Surrogate-model predictions

ML-estimated r2SCAN+rVV10 predicts that R-3 ZnSnF6(01-12) on Pnna BiNbO4(010) has a work of separation of 0.25 J/m².
ML-estimated r2SCAN+rVV10 predicts that a film of monoclinic TaSb₂(001) on orthorhombic SrH₂(100) (remark: this method failed a lab check: work of separation) has a work of separation of 1.97 J/m².
ML-estimated r2SCAN+rVV10 predicts that Ir(001) in contact with wurtzite-type GaN(101̄0) (remark: this method failed its lab check) has a work of separation of 3.02 J/m².
ML-estimated r2SCAN+rVV10 predicts that P4/mbm V3B2(110) on Fm-3m Co(100) has a work of separation of 5.77 J/m².
ML-estimated r2SCAN+rVV10 predicts that a film of hexagonal Co(101̄0) on cubic CuBr(111)A (remark: this method failed a lab check: work of separation) has a work of separation of 1.34 J/m².
ML-estimated r2SCAN+rVV10 gives a film of cubic MgPd(110) on tetragonal AgGaSe₂(101) (remark: this method failed a lab check: work of separation) a work of separation of 1.29 J/m².
ML-estimated r2SCAN+rVV10 predicts that a film of CsCl-type ErMg(100) on tetragonal NbP(001) has a work of separation of 3.33 J/m².
ML-estimated r2SCAN+rVV10 predicts that Pnma IrSi(010) on P6/mmm YGa2(10-11) has a work of separation of 2.83 J/m².